ML estimates (not calculations)

Crystal  Space group  Functional  Phonon free energy F_ph(298 K) [meV atom⁻¹]
Li2GeF6  P321  ML-r2SCAN+rVV10  35
CaBiPtN6  P312  ML-r2SCAN  42
Hf2TiS6  C2/m  ML-r2SCAN+rVV10  -4
RbEuSiS4  P21  ML-r2SCAN  -17
Ba2ZrSc4O10  R-3  ML-r2SCAN  32
MgIrO3  P-1  ML-r2SCAN+U  50
AlFeReSi3  P-1  ML-r2SCAN  26
BaRa3Ho8Zn4O20  C2/c  ML-r2SCAN  12
SrMg2SbN  P21  ML-r2SCAN  -3
PbFCl-type NdSF  -  ML-r2SCAN  -2
CaPa2Sb4S12  P21/c  ML-r2SCAN+rVV10  -22
CaSnGeO6  P-31c  ML-r2SCAN  47
La2YRu3Au3  P312  ML-r2SCAN  -56
CdTe  P63mc  ML-r2SCAN+rVV10  -70
HfZrSi4  Cmmm  ML-r2SCAN  11
CuInSi2As4  I-4  ML-r2SCAN+rVV10  -11
SrSe2O5  Ima2  ML-r2SCAN  22
W2N  P42/mnm  ML-r2SCAN  15
Sc4Mn3AlAgS11  P21/c  ML-r2SCAN  -6
Hf9Ni2Ag3Au4  P21  ML-r2SCAN  -51
BiNb7O19  P-6c2  ML-r2SCAN  40
GaGeN  Pbcn  ML-r2SCAN  25
CdSnV2O8  I-4m2  ML-r2SCAN  43
Gd4SeSO12  P-31m  ML-r2SCAN  44
Y6Al2O  Fm-3m  ML-r2SCAN  -29
SrAsF5  Pbcm  ML-r2SCAN  2
CuSr7MnTi7O24  R3m  ML-r2SCAN+U  31
Li2CaPbF8  I-4  ML-r2SCAN  20
Li4O(OH)2  I4/mmm  ML-r2SCAN  111
PMoO5  P4/n  ML-r2SCAN+U+rVV10  71
YVSi  Pnma  ML-r2SCAN  -2
ScInF6  R-3  ML-r2SCAN  12